Surrogate-model predictions

## FeSn(20-21)/Bi2O2Se(112) interface
ML-estimated r2SCAN+rVV10 results
remark: this method failed a lab check: work of separation
interface separation energy: 0.95 J m⁻²

## SiGe(110)/SmSI(0001) interface
ML-estimated r2SCAN+rVV10 results
interface separation energy: 0.24 J m⁻²

## P63/mmc Cd(10-11) on Pnnm PtGe2(010)
ML-estimated r2SCAN+rVV10 results
interface separation energy: 1.69 J m⁻²

## Cu(111) deposited on SrF2(111) (fluorite type)
ML-estimated r2SCAN+rVV10 results
remark: this method failed a lab check: a work of adhesion's change between two substrates
work of interfacial separation per unit area: 0.45 J m⁻²